Learned estimates of DFT results for possibly hypothetical materials (not simulated directly)

According to ML-r2SCAN, the Mg_Rh + Rh_Mg antisite pair in orthorhombic MgRh2 (Pnma, No. 62) (charge: 0) has a formation energy of a close antisite pair of 0.73 eV.

According to ML-r2SCAN, amorphous Au51Si46La3 oxide (remark: a learned potential made the glass) has an energy of formation of -2.11 eV atom⁻¹.

At the ML-r2SCAN level, a (103)-oriented surface of tetragonal HoFe2B2 (I4/mmm, No. 139) shows a work function φ of 3.72 eV.

At the ML-r2SCAN on a learned potential's paths level, Au diffusion via vacancies in monoclinic Au3In4 (C2/m, No. 12) (path: the easiest) shows an Em of 0.92 eV.